Crystal  Functional  Interfacial energy σ [J m⁻²]
PdBi2 on c-BN(110)  ML-DFT-r2SCAN  3.6
LaIr5 contact on Cd2SeTe(110)  ML-DFT-r2SCAN  -0.4
PtAl2 contact on BAs(110)  ML-DFT-r2SCAN  1.3
Ni3Si on CdTe(110)  ML-DFT-r2SCAN  1.4
ScNi2Ga contact on AlN(10-10)  ML-DFT-r2SCAN  1.3
RuGa contact on GaN(10-10)  ML-DFT-r2SCAN  1.7
ScSe on CdZnTe2(001)  ML-DFT-r2SCAN  -0.2
CoAl contact on InGaP2(001)  ML-DFT-r2SCAN  1.1
PdSn contact on InP(110)  ML-DFT-r2SCAN  0.8
V2C contact on c-BN(001)  ML-DFT-r2SCAN  4.0
CrP2 contact on CdZnTe2(110)  ML-DFT-r2SCAN  1.4
TaSn2 contact on CdSe(0001)  ML-DFT-r2SCAN  0.5
ScAs contact on Ga2AsP(001)  ML-DFT-r2SCAN  0.9
NiSi2 contact on InAlP2(110)  ML-DFT-r2SCAN  0.9
RhSi contact on 4H-SiC(000-1)  ML-DFT-r2SCAN  1.8
Pd3Sn contact on GaSb(100)  ML-DFT-r2SCAN  0.3
HfN contact on SiGe(100)  ML-DFT-r2SCAN  1.3
YCu5 contact on InAlAs2(110)  ML-DFT-r2SCAN  0.3
CuAl contact on InGaP2(110)  ML-DFT-r2SCAN  0.9
VP contact on Ge(110)  ML-DFT-r2SCAN  1.5
MoB contact on AlN(000-1)  ML-DFT-r2SCAN  3.0
ScRu contact on SiGe(100)  ML-DFT-r2SCAN  -0.5
NbB2 contact on β-Ga2O3(001)  ML-DFT-r2SCAN  1.6
La2Sn5 contact on O-terminated diamond(100)  ML-DFT-r2SCAN  -3.6